Crystal, Symmetry, Theory, Result
rhombohedral Mg13AlBi7Se7, R3, ML-HSEsol, predicted band gap 0.7 eV
triclinic CsSc22C17, P-1, ML-revTPSS, predicted band gap 0.0 eV
Pnma SrTa2O6 (100)/P63/mmc InSe (0001) heterointerface, -, ML-r2SCAN+rVV10 with HSE06 band edges, valence offset (film less substrate) -2.5 eV
monoclinic Mg3Mn3Bi5Au12, Cc, ML-DFT-r2SCAN, plasma frequency 3.3 eV